Machine-learning estimates, not calculations

ML-estimated r²SCAN+rVV10 predicts that CrB(010) [Cmcm]/Ir4Si5(001) [P21/m] has an interfacial work of separation of 4.7 J/m2.
ML-estimated r²SCAN+rVV10 predicts that PdAs2(110) [Pa-3]/CuTe(001) [Pmmn] has an interfacial work of separation of 0.4 J/m2.
ML-estimated r²SCAN+rVV10 predicts that P6/mmm CoSn(0001) on R-3m Pt3Te4(0001) has an interfacial work of separation of 1.5 J/m2.
ML-estimated r²SCAN+rVV10 gives NdPt2(110) [Fd-3m]/AgTcO4(001) [I41/a] (remark: this method failed a lab check: work of separation) an interfacial work of separation of 2.4 J/m2.